# ML estimates for possibly hypothetical materials (not simulated directly)

Formula  Symmetry  System  Theory  κ_L (isotopically pure) [W/m·K]
BaVReO7  P2_1  calculated at 300 K  ML-DFT-r2SCAN  0.7